According to ML-r²SCAN, Dy2MgInC (#123) has a position of the reflectivity dip of 558 nm. At the ML-r²SCAN+rVV10 level, Y5BiSe4 (#12) shows a position of the reflectivity dip of 555 nm. At the ML-r²SCAN level, Y2NiPdZn (#44) shows a position of the reflectivity dip of 495 nm. At the ML-r²SCAN level, CaOsSi2 (#111) shows a position of the reflectivity dip of 481 nm. According to ML-r²SCAN, PdCo4Ag (#216) has a position of the reflectivity dip of 495 nm. At the ML-r²SCAN level, Pd4AgP (#15) shows a position of the reflectivity dip of 465 nm. According to ML-r²SCAN, Mg3GeN (#221) has a position of the reflectivity dip of 562 nm. At the ML-r²SCAN level, Mg4CuAu3 (#123) shows a position of the reflectivity dip of 691 nm. At the ML-r²SCAN level, Fe2NiAl7 (I41md) shows a position of the reflectivity dip of 514 nm. According to ML-r²SCAN+rVV10, La2IrZn (#160) has a position of the reflectivity dip of 518 nm. According to ML-r²SCAN, IrPdZnSi (#119) has a position of the reflectivity dip of 507 nm. According to ML-r²SCAN, Cd5IrAl2 (#55) has a position of the reflectivity dip of 514 nm. According to ML-r²SCAN, Ti2IrPd3Si4 (P-4m2) has a position of the reflectivity dip of 509 nm. According to ML-r²SCAN, Zr2Ir3CuGa4 (P-4m2) has a position of the reflectivity dip of 530 nm. At the ML-r²SCAN level, Al5Sn3Sb2Ru10 (#123) shows a position of the reflectivity dip of 562 nm. According to ML-r²SCAN, TaPdZn2 (#123) has a position of the reflectivity dip of 448 nm. According to ML-r²SCAN, Ba8Y5Sc4S18 (#139) has a position of the reflectivity dip of 662 nm. At the ML-r²SCAN level, BaCo3Ge2 (P63/mmc) shows a position of the reflectivity dip of 446 nm. According to ML-r²SCAN, Ti8MoGa2 (Immm) has a position of the reflectivity dip of 482 nm. According to ML-r²SCAN, ordered SrMg1.5Hg0.5Sn2 (#162) has a position of the reflectivity dip of 683 nm. According to ML-r²SCAN, Sr2Ta2TiCu2Rh2 (#160) has a position of the reflectivity dip of 515 nm. According to ML-r²SCAN, Sc4PtPd3 (#123) has a position of the reflectivity dip of 441 nm. According to ML-r²SCAN, Ca4ScTa3N8 (#166) has a position of the reflectivity dip of 706 nm. At the ML-r²SCAN level, Bi2MgAlO6 (#14) shows a position of the reflectivity dip of 527 nm.